Machine-learning estimates, not calculations

According to ML-HSE06, Li on the Hf sublattice with La substituting for Hf as its nearest neighbour in polar orthorhombic HfO2 has a pair binding energy at total charge 0 of 1.41 eV.
According to ML-predicted DFT-HSE06, a pair made of vanadium at an interstitial site and N at an interstitial site in cubic Y2O3 (#206) has a pairing energy (positive = bound) for (N_i–vanadium_i)²⁻ formed from N_i³⁻ + vanadium_i⁺ of 1.76 eV.
According to ML-HSE06, substitutional Ti on the Zr site in the first coordination shell of Li at an interstitial site in monoclinic ZrO2 (P21/c) has a binding energy, neutral complex from neutral partners of 2.03 eV.
According to surrogate HSE06, phosphorus on the gallium site next to a V_As vacancy in zinc-blende GaAs has a binding energy with the Fermi level at mid-gap of 1.16 eV.
At the estimated HSE06 level, an interstitial K atom and a single O vacancy on neighbouring sites in α-quartz SiO2 shows a E_B (neutral) of 1.57 eV.
At the surrogate HSE06 level, substitutional Zr on the Al sublattice beside In in place of one Al atom in theta-Al2O3 shows a fixed-charge binding energy (q = -1) of 0.41 eV.
At the ML-HSE06 level, a complex of substitutional lithium on the zirconium sublattice and a Si_Hf substitution in HfZrO4 (Pc) (an ordered alloy) shows a binding energy of the complex formed via Li_Zr(-3) + Si_Hf(-2) → Li_Zr–Si_Hf(-5) of -0.43 eV.
According to estimated HSE06, the Zn_In-V_In pair in cubic In2O3 has an energy released by the reaction Zn_In(0) + v_In(+1) → Zn_In–v_In(+1) of 1.48 eV.
According to estimated HSE06, an Ag_Si substitution next to a Se atom occupying a Si site in Si-I has an energy released by the reaction Ag_Si(0) + Se_Si(+1) → Ag_Si–Se_Si(+1) of 1.76 eV.
According to ML-HSE06, substitutional Ga on the N site directly beside Sn substituting for Si in β-Si3N4 has a binding energy associated with Ga_N(+2) + Sn_Si(0) → Ga_N–Sn_Si(+2) of 1.35 eV.
According to ML-estimated HSE06, the 1NN complex of Fe occupying one Zn site with Zr substituting for Ga in InGaZnO4 (P2/m) (an ordered alloy) has a binding energy of the neutral pair of 0.19 eV.
At the ML-HSE06 level, a nearest-neighbor pair of O replacing a S atom and an I_S substitution in bulk 2H-MoS2 shows a pair binding energy for a Fermi level at the valence band's top of 0.15 eV.